Machine-learning estimates, not calculations

Task: estimate the surrogate r2SCAN+rVV10 result for Pm-3m ZrRh3(110) on Pnma Sb2Se3(100) (remark: this method failed a lab check: work of separation).
Answer: work of separation 2.36 J/m²

Q: What does surrogate r2SCAN+rVV10 give for a Fe (100)/Pt2Si (100) stack?
A: The work of separation is 3.7 J/m².

Q: What does surrogate r2SCAN+rVV10 give for a KMgH3 (100)/ZnAl2Se4 (001) stack?
A: The work of separation is 1.11 J/m².

Task: estimate the surrogate r2SCAN+rVV10 result for a MnPd (001)/VRh3 (110) stack.
Answer: work of separation 4.28 J/m²